Estimates, from a fitted model

# ML-estimated Debye characteristic temperature [K]; ML-estimated formation enthalpy [eV/atom]; ML-estimated linear thermal expansion coefficient [10⁻⁶ K⁻¹]; ML-estimated thermal conductivity k [W/(m K)]; ML-estimated average atomic volume [Å³/atom]
Fe4CoB2As is 456 -0.24 11.1 10.7 10.1
Rh0.33Pd0.67 is 347 0.04 10.8 84 14.4
Ce6TaPd5Pt6 is 185 -1.0 11.1 3.04 19.7
Ni7N3 is 421 0.02 12.7 20.7 9.6
Sr6Cd2Ge3Te8Se6 is 186 -1.2 14.6 0.54 30
Ba0.7Sr0.3LaNiO4 is 362 -2.7 13.2 3.14 13.7
Ca6Cu3In4W3O24 is 421 -2.4 10.2 2.23 12.1
CuRh3 is 431 0.01 10.0 89 13.3
ZnInLiSe3 (space group F-43m) is 233 -0.9 9.6 2.79 25
Rb3MgCr17Se4S24 is 324 -1.0 12.3 1.94 18.9
RbLu0.2Ho0.8W2O8 is 300 -2.7 9.8 2.44 13.5
YFe2B2C is 554 -0.45 9.1 16.4 11.0
SReSi is 398 -0.48 7.0 12.0 15.6
Co2LuC2 is 422 -0.36 8.7 25.7 11.1
Ti0.3Ta0.7FeSi2 is 541 -0.52 9.2 3.81 13.2
MnInCoRu is 284 -0.07 13.2 9.0 14.5